Machine-learning estimates, not calculations

| Compound | Functional | Remark | Result |
|---|---|---|---|
| Sr<sub>2</sub>GeSe<sub>4</sub> (100)/lanthanum oxysulfide (01-11) stack | ML-estimated r²SCAN+rVV10 | - | work of separation per unit area 0.47 J m⁻² |
| copper (110)/c-BN (100) stack | ML-estimated r²SCAN+rVV10 | this method failed a lab check: work of separation | work of separation per unit area 2.79 J m⁻² |
| palladium (111) on B-ended vanadium diboride (0001) | ML-estimated r²SCAN+rVV10 | this method has passed no lab check, and failed one on pairs that react | interface separation energy 4.14 J m⁻² |
| niobium (111)/zinc selenide (110) stack | ML-estimated r²SCAN+rVV10 | this method failed a lab check: work of separation | work of separation per unit area 2.3 J m⁻² |
| Cmcm ScGe2(010) on Pm-3m HoTl(111) | ML-estimated r²SCAN+rVV10 | - | work of separation per unit area 2.25 J m⁻² |
| niobium tetratelluride (100)/manganese antimonide (10-10) stack | ML-estimated r²SCAN+rVV10 | - | work of separation per unit area 0.67 J m⁻² |
| magnesium (0001)/aluminum antimonide (111)A stack | ML-estimated r²SCAN+rVV10 | this method failed a lab check: work of separation | work of separation per unit area 0.84 J m⁻² |
| copper (111) on yttrium orthovanadate (110) | ML-estimated r²SCAN+rVV10 | this method failed a lab check: a work of adhesion's change between two substrates | interface separation energy 0.71 J m⁻² |
| AlGaAs<sub>2</sub> (100) [zincblende (110)]/phosphorus pentoxide (100) stack | ML-estimated r²SCAN+rVV10 | - | work of separation per unit area 0.35 J m⁻² |
| niobium-tin (100)/bismuth metasilicate (110) stack | ML-estimated r²SCAN+rVV10 | this method failed a lab check: work of separation | work of separation per unit area 2.46 J m⁻² |
| SrMg (111)/scandium trialuminide (111) stack | ML-estimated r²SCAN+rVV10 | - | work of separation per unit area 1.9 J m⁻² |
| MgAg (111)/Ta<sub>3</sub>AlC<sub>2</sub> (0001) stack | ML-estimated r²SCAN+rVV10 | - | work of separation per unit area 2.91 J m⁻² |